Machine-learning estimates, not calculations

estimated HSE06 run on bixbyite Y2O3, substitutional Si on the Y site and In substituting for Y side by side finished: binding energy, neutral complex from neutral partners = 0.38 eV
surrogate HSE06 run on alpha-quartz SiO2 [P3221], V_O-Na_i pair finished: binding energy evaluated at the conduction band's bottom = 0.93 eV
ML-HSE06 run on germanium, first-neighbour pair formed by the Ge vacancy and Cd substituting for Ge finished: energy released by the reaction Cd_Ge(-2) + v_Ge(0) → Cd_Ge–v_Ge(-2) = 1.58 eV
estimated HSE06 run on rutile SnO2 [P42/mnm], Ta at a site normally held by Sn with a single C interstitial as its nearest neighbour finished: stabilization energy of the pair in Ta_Sn(+1) + C_i(+2) → Ta_Sn–C_i(+3) = -0.31 eV
ML-HSE06 run on bixbyite Sc2O3, interstitial F atom paired with the Mg_Sc substitutional defect at nearest-neighbour distance finished: energy released by the reaction Mg_Sc(-1) + F_i(-1) → Mg_Sc–F_i(-2) = -0.09 eV
ML-HSE06 run on anatase TiO2, 1NN complex of Zn substituting for Ti with Na at an interstitial site finished: charge-conserving binding energy for Zn_Ti(-2) + Na_i(+1) → Zn_Ti–Na_i(-1) = 0.51 eV
ML-HSE06 run on zinc-blende InP, Si_P-Sn_In pair finished: binding energy (attraction positive) for Si_P(-1) + Sn_In(+1) → Si_P–Sn_In(0) = 0.6 eV
ML-predicted HSE06 run on zircon-type ZrSiO4, Ti at a Si site beside Ga at a Zr site finished: binding energy associated with Ga_Zr(-1) + Ti_Si(-2) → Ga_Zr–Ti_Si(-3) = -0.07 eV
surrogate HSE06 run on h-BN [P63/mmc], nearest-neighbor pair of Ba in place of one B atom and Al substituting for B finished: stabilization energy of the pair in Al_B(0) + Ba_B(+1) → Al_B–Ba_B(+1) = 1.14 eV
surrogate HSE06 run on bixbyite In2O3, P on O's site next to interstitial Co finished: charge-conserving binding energy for P_O(+3) + Co_i(+2) → P_O–Co_i(+5) = -1.54 eV
ML-HSE06 run on wurtzite AlN, As on N's site next to Be on Al's site finished: binding energy (positive if they attract) (between neutral defects) = 1.89 eV
ML-HSE06 run on zinc-blende GaAs [F-43m], Zn on Ga's site next to interstitial Cu finished: Fermi-level-dependent binding energy at mid-gap = 0.51 eV
ML-predicted HSE06 run on wurtzite GaN, Y on Ga's site next to a vacancy of N finished: association energy for Y_Ga(0) + v_N(-1) → Y_Ga–v_N(-1) = 0.94 eV
estimated HSE06 run on m-HfO2, Be_Hf-Sr_Hf complex finished: charge-conserving binding energy for Be_Hf(-2) + Sr_Hf(-2) → Be_Hf–Sr_Hf(-4) = -0.15 eV
estimated HSE06 run on antiferrodistortive SrTiO3, single C atom replacing Sr with the La-on-Ti substitution as its nearest neighbour finished: binding energy (positive if they attract) (Fermi level at mid-gap) = 0.9 eV
ML-predicted HSE06 run on rutile GeO2, extra, interstitial Li atom beside B substituting for Ge finished: binding energy of the neutral pair = 4.15 eV
surrogate HSE06 run on HfZrO4 [Pc], Ta_Hf-Be_i pair, an ordered alloy finished: pair binding energy at total charge -3 = 1.05 eV
ML-HSE06 run on InGaZnO4 [P2/m], nearest-neighbour pair of P occupying one Zn site and Li at a site normally held by Ga, an ordered alloy finished: complex binding energy, Li_Ga(-1) + P_Zn(+3) → Li_Ga–P_Zn(+2) = 1.49 eV
surrogate HSE06 run on 2H-WSe2 [P63/mmc], complex of the V_W defect and substitutional Sn on the W site at nearest-neighbour separation finished: Fermi-level-dependent binding energy at mid-gap = 0.68 eV
estimated HSE06 run on 2H-WS2 [P63/mmc], N on S's site next to interstitial F finished: binding energy in the neutral charge state = 0.23 eV
ML-HSE06 run on zinc-blende ZnTe, As_Zn-C_Zn complex finished: binding energy of the neutral pair = 0.45 eV
estimated HSE06 run on 4H-SiC, Ga atom occupying a Si site paired with Y on the Si site finished: binding energy, neutral complex from neutral partners = 0.54 eV
surrogate HSE06 run on monoclinic ZrO2, Co atom at an interstitial site beside N replacing an O atom finished: Fermi-level-dependent binding energy at mid-gap = 0.91 eV
ML-predicted HSE06 run on cubic diamond (C), Al on C's site next to Bi on C's site finished: binding energy at E_F = mid-gap = 1.02 eV